All results below come from a machine-learned surrogate that estimates what the named method would give; none is a calculation or measurement. Some random noise has been added.

In the estimated HSE06 description of polar orthorhombic HfO2 containing a single C atom replacing O and the Nb-on-Hf substitution as nearest neighbours, the binding energy (drop in energy from two distant neutral defects to one neutral pair) is 3.74 eV.
[estimated HSE06] The neutral complex binding energy for the first-neighbour pair formed by the Au-on-Al substitution and substitutional Au on the La site in rhombohedral LaAlO3 is 0.5 eV.
For the pairwise binding energy for β-Ga2O3 in which the V_O defect has captured Hf at an interstitial site (remark: all defects neutral), the estimated HSE06 value is about 0.80 eV.
Evaluating the pairwise binding energy for the 1NN complex of Ni substituting for Cu with the Ru_i defect in cuprite Cu2O (remark: all defects neutral) with estimated HSE06 gives 0.9 eV.
Estimated HSE06 puts the association energy (energy released on pairing, with all species neutral) for the 1NN complex of Si occupying one S site with H at a site normally held by S in bulk 2H-WS2 at 0.6 eV.
Using estimated HSE06, we find that the binding energy (drop in energy from two distant neutral defects to one neutral pair) for the nearest-neighbour configuration of a single S vacancy and one Al atom in an interstitial position in bulk 2H-WS2 is 1.5 eV.
The pairing energy (isolated neutral defects minus neutral pair, positive if bound) obtained with estimated HSE06 for Cd at a site normally held by Zn next to the Se vacancy in ZnSe is 0.93 eV.
As for the nearest-neighbour pair of a single C atom replacing In and the Ta_i defect in bixbyite In2O3, the binding energy (drop in energy from two distant neutral defects to one neutral pair) with estimated HSE06 comes out at about 4.1 eV.
The neutral-state binding energy for a complex of substitutional Co on the B site and Br occupying one N site at nearest-neighbour separation in cubic BN, according to estimated HSE06, is 1.8 eV.
The estimated HSE06 pair binding energy (neutral charge states, negative if unbound) for an extra Pt atom on the monolayer immediately neighbouring the O_Se substitutional defect in monolayer WSe2 is 0.0 eV.
Here the defect-pair binding energy (all species neutral, positive for attraction) for an added vanadium atom on top of the layer with Ni on the W sublattice as its nearest neighbour in monolayer WSe2 is given by estimated HSE06 as 4.2 eV.
The value we adopt for the estimated HSE06 binding energy (neutral pair relative to its separate neutral parts, positive if bound) of the nearest-neighbour configuration of H occupying one Sb site and Sc at an interstitial site in zinc-blende GaSb is about 1.9 eV.
Applied to a vacant In site with a single Sc atom replacing In as its nearest neighbour in zinc-blende InP, estimated HSE06 gives the pair binding energy (energy of the isolated neutral defects minus that of the neutral pair) as 0.02 eV.
Estimated defect-pair binding energy (all species neutral, positive for attraction) for Bi on the O sublattice next to Ga at a site normally held by Zr in HfZrO4 (Pc) (estimated HSE06): 3.8 eV.
Going by estimated HSE06, the neutral-state binding energy for a complex of one Sb atom in place of a host Be atom and As on the Be sublattice at nearest-neighbour separation in BeO (P63mc) should be 2.1 eV.
